These calculated values have been blurred a little, so none is exact.

For the pair binding energy (positive if bound) for Fermi level in the middle of the gap for In on Si's site next to interstitial Co in diamond cubic Si (Fd-3m), the approximate HSE06 hybrid DFT value is about 0.2 eV.
With exchange and correlation described by approximate HSE06 hybrid DFT, the pair binding energy (positive if bound) for (vanadium_{Si}-Fᵢ)⁰ from vanadium_{Si}⁺ + Fᵢ⁻ for a defect pair of a F interstitial defect and vanadium on the Si site in 4H-silicon carbide (P6₃mc) is about 1.12 eV.
Within approximate PBE0, the pair binding energy (positive if bound) for (Ti_{Hf}-V_{O})⁻ from Ti_{Hf}⁻ + V_{O}⁰ for the (V_{O}–Ti_{Hf}) defect complex in hafnon (hafnium silicate) comes to 0.52 eV.
The approximate HSE06 hybrid DFT pair binding energy (positive if bound) for Fermi level in the middle of the gap for the (Si_{B}–S_{N}) defect complex in cubic BN (boron nitride) (F4̄3m) is about -2.20 eV.
In the approximate HSE06 hybrid DFT description of the (Sn_{Ga}–Mg_{Ga}) defect complex in wurtzite gallium nitride (P6₃mc), the pair binding energy (positive if bound) for Fermi level at the conduction band minimum is 0.65 eV.
The approximate HSE06 hybrid DFT value of the pair binding energy (positive if bound) for Fermi level at the conduction band minimum for the (Fᵢ–Ti_{Si}) defect complex in 4H-silicon carbide is 0.3 eV.
The approximate HSE06 hybrid DFT functional places the pair binding energy (positive if bound) for (Ca_{Hf}-Si_{Hf})⁰ from Ca_{Hf}⁰ + Si_{Hf}⁰ for the (Si_{Hf}–Ca_{Hf}) defect complex in monoclinic hafnium oxide (P2₁/c) (remark: the host may rearrange around Ca_Hf–Si_Hf(0); the host may rearrange around Ca_Hf(0)) at 1.27 eV.
Approximate r2SCAN meta-GGA pair binding energy (positive if bound) for (V_{O}-V_{O})⁺ from V_{O}⁰ + V_{O}⁺ for the (V_{O}–V_{O}) defect complex in periclase (magnesium oxide): 0.7 eV.
The approximate HSE06 hybrid DFT result for the pair binding energy (positive if bound) for Fermi level at the host's own trapped hole's level of the (V_{Hf}–Ti_{Hf}) defect complex in m-hafnium oxide (remark: the host may rearrange around Ti_Hf–v_Hf(0); Ti_Hf–v_Hf can rearrange into a lower defect; v_Hf(+1) can rearrange into a lower defect; the host may rearrange around v_Hf(+1); a lower state of v_Hf(+1) may be missing) is about -0.34 eV.
Result for the (Sc_{Al}–Mg_{Al}) defect complex in wurtzite aluminum nitride (P6₃mc), approximate r2SCAN meta-GGA level, pair binding energy (positive if bound) for (Mg_{Al}-Sc_{Al})⁻ from Mg_{Al}⁻ + Sc_{Al}⁰: about -0.18 eV.
Estimated pair binding energy (positive if bound) for Fermi level in the middle of the gap for S on As's site next to Te on As's site in CuAu-I ordered InGaAs2 (P-4m2, an ordered alloy) (approximate HSE06 hybrid DFT): about -0.11 eV.
Note that the approximate r2SCAN meta-GGA pair binding energy (positive if bound) for (La_{Hf}-Cuᵢ)⁺ from La_{Hf}⁻ + Cuᵢ²⁺ for the (Cuᵢ–La_{Hf}) defect complex in monoclinic hafnium oxide is 0.69 eV.
Estimated pair binding energy (positive if bound) for Fermi level at the valence band maximum for the (Hᵢ–N_{O}) defect complex in rutile tin dioxide (P4₂/mnm) (remark: N_O–H_i(+5) may not be converged; the host may rearrange around N_O–H_i(+5); N_O(+5) can rearrange into a lower defect; N_O(+5) may not be converged; the host may rearrange around N_O(+5)) (approximate HSE06 hybrid DFT): about -1.10 eV.
In this work, the pair binding energy (positive if bound) for Fermi level at the valence band maximum for Al on Zn's site next to Al on Zn's site in zinc-blende ZnS (F-43m) at the approximate HSE06 hybrid DFT level is -0.17 eV.
The value we adopt for the approximate HSE06 hybrid DFT pair binding energy (positive if bound) for (S_{As}-Te_{As})²⁺ from S_{As}⁺ + Te_{As}⁺ of S on As's site next to Te on As's site in CuAu-I ordered InGaAs2 (P-4m2, an ordered alloy) is -0.20 eV.
According to approximate r2SCAN meta-GGA, the pair binding energy (positive if bound) for (Mg_{Ga}-Mg_{Ga})²⁻ from Mg_{Ga}⁻ + Mg_{Ga}⁻ for the (Mg_{Ga}–Mg_{Ga}) defect complex in zinc-blende gallium arsenide (F4̄3m) equals about 0.06 eV.
